A fitted model's guesses for known or invented materials (not simulated directly).

ML-r2SCAN+rVV10 run on Si16H13FO2S in P-1 finished: effective mass of holes = 2.16 m_0
ML-r2SCAN+U run on K2MnO3 in Cmcm, no. 63 finished: CBM effective mass = 3.4 m_0
ML-r2SCAN run on fcc Pd, Sr as a dilute alloying solute finished: enthalpy of solution from the pure element = -0.58 eV
an ML model of a dielectric-dependent hybrid+SOC run on junction between LaxBi1−xInO3 (x = 0.5) and Sr0.5Pb0.5Zr0.5Ti0.5O3, strained to CaHfO3 (001) (remark: this method failed a lab check) finished: conduction band offset Ec(Sr0.5Pb0.5Zr0.5Ti0.5O3) − Ec(La0.5Bi0.5InO3) = -0.58 eV
ML-r2SCAN+rVV10 run on Zr12Si3Sb12As in C2/m, no. 12 finished: ΔEf = -0.83 eV per atom
ML-r2SCAN run on SrSc2O2 in R3 finished: ΔEf = -2.48 eV per atom
ML-r2SCANh run on Be3Al2C3 in R3m, no. 160 finished: ΔEf = -0.16 eV per atom
an ML model of the study of a defect (r2SCAN, against HSE06's band edges) run on YF3 in Pnma, no. 62, interstitial Rh (Rh_i) (remark: further charges may be stable) finished: E_f(defect) at EF = (EV + EC)/2 for the most favorable chemical potentials = 4.82 eV
ML-r2SCAN run on Sr3Li2Ca3Si2S6 in P-1, no. 2 finished: bulk modulus B = 48.9 GPa
ML-r2SCAN run on LiF (0001) surface in P63/mmc, no. 194 finished: ionization potential (IP) = 8.35 eV
ML-r2SCAN+rVV10 run on Ra3ScSe2 in Immm, no. 71 (remark: without LO-TO splitting) finished: highest-frequency Γ mode without LO–TO splitting = 178 cm-1
ML-r2SCAN+rVV10 run on amorphous Mg75Fe14Si11 oxide (remark: a learned potential made the glass) finished: per-atom formation energy = -2.82 eV per atom
ML-r2SCAN+rVV10 run on silicon yttrium aluminum oxynitride glass (Y/(Si+Y+Al) = 0.21, Al/(Si+Y+Al) = 0.05, N/(N+O) = 0.51) (remark: a learned potential made the glass) finished: ρ = 3.42 g/cc
ML-r2SCAN run on Y6C2OTe3 in C2/m, no. 12 finished: predicted band gap = 0.00 eV
ML-r2SCAN run on ErScAl in Imma, (031) surface finished: WF = 3.36 eV
ML-r2SCAN+rVV10 run on P6/mmm ZrB2(0001) on Fm-3m Mg2Sn(111) (remark: this method failed a lab check) finished: ideal work of separation (W_sep) = 2.37 J/m^2
ML-r2SCAN+rVV10 run on LaAl3Te6 in Cc finished: CBM effective mass = 0.78 m_0
ML-r2SCAN run on KCo2S3 in P21/m, no. 11 finished: bulk modulus B = 31.4 GPa
ML-r2SCAN+rVV10 run on ScAs (100)/PbSe (100) junction (remark: this method failed a lab check) finished: ideal work of separation (W_sep) = 0.79 J/m^2
ML-r2SCAN run on amorphous SiO2/HfO2 with an oxide layer of 75% Sc and 25% Ga (remark: a learned potential made the glass; this method failed a lab check; the HfO2 is largely crystalline) finished: change in threshold voltage = -0.092 V
ML-r2SCAN+rVV10 run on Td-WTe2–phosphorene monolayer interface finished: unrelaxed work of separation W_sep = 0.30 J/m^2
ML-r2SCAN run on LaCu3Zn2 in Cmmm finished: shear modulus G = 39.3 GPa
an ML model of the study of a defect (r2SCAN, against HSE06's band edges) run on CdTe in F-43m, interstitial H (remark: further charges may be stable) finished: E_f(defect) at EF = (EV + EC)/2 for the most favorable chemical potentials = 1.86 eV
ML-HSE06 on a learned potential's paths run on Li4O(O2) in C2/m, no. 12, migration of the O vacancy, ion charge: 2, path: the easiest finished: migration barrier Em = 0.91 eV
ML-r2SCAN run on amorphous Ni53H32Si8N7 at 2.795 g/cm³ (remark: a learned potential made the glass) finished: static dielectric constant = 15.2
ML-r2SCAN+rVV10 run on Ru2AsCo (10-11) surface in P63/mmc, no. 194 finished: surface energy σ = 1.85 J/m^2
ML-r2SCAN+rVV10 with HSE06 band edges run on film of Au (100) on Ba2ZnN2 (101) (remark: this method failed a lab check) finished: ΦBn = 0.82 eV
ML-r2SCAN+rVV10 run on P42/mnm SnO2(110) on R-3m Bi2GeTe4(0001) (remark: this method failed a lab check) finished: ideal work of separation (W_sep) = 0.39 J/m^2
ML-r2SCAN run on Li2Ga26As6Se31 in C2/m, no. 12 finished: optical permittivity ε_opt = 7.07
ML-r2SCAN with HSE06's shift run on Te0.8Sb0.14Se0.06 glass (remark: a learned potential made the glass; this method failed a lab check) finished: predicted band gap energy by the Tauc method = 0.49 eV
ML-r2SCAN+U run on KSmF4 in R-3m finished: ΔEf = -3.90 eV per atom
ML-r2SCAN+rVV10 run on Li6Ti3P2O4 in C2/m finished: shear modulus G = 72 GPa